Properties predicted by machine learning for materials that may not exist.

Calculations on Sc3InSe6 (Pnnm) with ML-r2SCAN meta-GGA yield an electron density-of-states effective mass of 1.77 m0.
Calculations on TaCd(NbO$_4$)$_3$ (#29) with ML-r2SCAN+U yield an electron density-of-states effective mass of 3.4 m0.
With ML-r2SCAN+U, we obtain for FeMnTeO$_6$ (#102) an electron density-of-states effective mass of 2.25 m0.
Calculations on Al$_6$Bi$_4$O$_{15}$ (#15) with ML-r2SCAN meta-GGA yield an electron density-of-states effective mass of 1.50 m0.
With ML-r2SCAN+rVV10, we obtain for elpasolite Cs$_2$NaGdBr$_6$ an electron density-of-states effective mass of 29 m0.
Calculations on AgCuSe (copper silver selenide) (#63) with ML-r2SCAN meta-GGA yield an electron density-of-states effective mass of 0.262 m0.
With ML-r2SCAN+U, we obtain for RaCu$_2$O$_4$ (#128) an electron density-of-states effective mass of 6.7 m0.
With ML-r2SCAN+rVV10, we obtain for Hg$_{11}$Ta$_6$S$_{26}$ (#1) an electron density-of-states effective mass of 0.81 m0.
Calculations on F (fluorine) (#206) with ML-r2SCAN+rVV10 yield an electron density-of-states effective mass of 4.1 m0.
Calculations on KGd$_2$F$_7$ (#22) with ML-r2SCAN meta-GGA yield an electron density-of-states effective mass of 32 m0.
Calculations on YSiWO$_5$ (#62) with ML-r2SCAN meta-GGA yield an electron density-of-states effective mass of 0.77 m0.
Calculations on Mg$_2$GaTa$_2$O$_8$ (#2) with ML-r2SCAN+U yield an electron density-of-states effective mass of 6.9 m0.
Calculations on Li$_4$As$_3$PuO$_8$ (#10) with ML-r2SCAN meta-GGA yield an electron density-of-states effective mass of 6.3 m0.
Calculations on C₁₁H₁₃AgN₅O₄ (P2₁, no. 4) with ML-r2SCAN+rVV10 yield an electron density-of-states effective mass of 10.3 m0.
With ML-r2SCAN+rVV10, we obtain for Cs$_2$CaI$_2$Br$_2$ (#139) an electron density-of-states effective mass of 0.49 m0.
Calculations on MoO(V$_2$O$_7$) (#62) with ML-r2SCAN meta-GGA yield an electron density-of-states effective mass of 3.3 m0.
Calculations on RbKNiS$_2$ (#44) with ML-r2SCAN+rVV10 yield an electron density-of-states effective mass of 4.9 m0.
Calculations on Sr$_2$Sc$_2$NbAl$_2$FeO$_{12}$ (#14) with ML-r2SCAN+U yield an electron density-of-states effective mass of 16.9 m0.
Calculations on AcGd$_3$At$_6$H$_4$I$_2$ (#65) with ML-r2SCAN+rVV10 yield an electron density-of-states effective mass of 12.1 m0.
Calculations on CsRb$_2$Mg$_2$F$_7$ (#139) with ML-r2SCAN+rVV10 yield an electron density-of-states effective mass of 0.52 m0.
With ML-r2SCAN meta-GGA, we obtain for Ag$_3$SF (#14) an electron density-of-states effective mass of 0.33 m0.
Calculations on Ca$_3$TeS$_2$ (#71) with ML-r2SCAN+rVV10 yield an electron density-of-states effective mass of 0.78 m0.
With ML-r2SCAN+rVV10, we obtain for Rb$_2$Na$_2$PuSe$_4$ (#12) an electron density-of-states effective mass of 11.7 m0.
With ML-r2SCAN+rVV10, we obtain for AgInAs$_2$Se$_6$ (#163) an electron density-of-states effective mass of 0.200 m0.
Calculations on Sr2MnF8 (C2/m) with ML-r2SCAN meta-GGA yield an electron density-of-states effective mass of 12.9 m0.
Calculations on GdY3O6 (C2) with ML-r2SCAN meta-GGA yield an electron density-of-states effective mass of 0.52 m0.
Calculations on BaLaSe3 (C2/m) with ML-r2SCAN+rVV10 yield an electron density-of-states effective mass of 1.54 m0.
With ML-r2SCAN+U, we obtain for CaCo(VO$_4$)$_2$ (#12) an electron density-of-states effective mass of 9.8 m0.
Calculations on CdCrF$_6$ (#2) with ML-r2SCAN+U yield an electron density-of-states effective mass of 11.2 m0.
Calculations on Sr$_5$(AsO$_4$)$_3$Br (#88) with ML-r2SCAN meta-GGA yield an electron density-of-states effective mass of 0.42 m0.
With ML-r2SCAN meta-GGA, we obtain for NaS$_2$BrO$_8$ (#12) an electron density-of-states effective mass of 6.3 m0.
Calculations on Al3Te13H21S2O32 (P1) with ML-r2SCAN+rVV10 yield an electron density-of-states effective mass of 4.6 m0.